Estimates for ideal, clean interfaces

C15 ScNi2(111) on cubic CuI(110) / ML-predicted r²SCAN+rVV10 (remark: this method failed a lab check: work of separation) / interface separation energy 1.8 J/m2
A15 Nb3Au(110) on WC-type ZrTe(10-11) / ML-predicted r²SCAN+rVV10 / interface separation energy 3.13 J/m2
R-3m Bi(01-12) on Cmcm NbB(111) / ML-predicted r²SCAN+rVV10 / interface separation energy 1.93 J/m2
CaCu5-type YCo5(11-21) on cubic SrSe(100) / ML-predicted r²SCAN+rVV10 (remark: this method failed a lab check: work of separation) / interface separation energy 1.37 J/m2
orthorhombic AuSn4(001) on cubic Mo3Ga(100) / ML-predicted r²SCAN+rVV10 / interface separation energy 2.96 J/m2
hexagonal Zr3Al3C5(0001) on trigonal CuScS2(11-20) / ML-predicted r²SCAN+rVV10 (remark: this method failed a lab check: work of separation) / interface separation energy 1.85 J/m2
C15 ScNi2(100) on cubic BaS(100) / ML-predicted r²SCAN+rVV10 (remark: this method failed a lab check: work of separation) / interface separation energy 1.18 J/m2
orthorhombic IrSi(011) on tetragonal Sn(110) / ML-predicted r²SCAN+rVV10 / interface separation energy 1.83 J/m2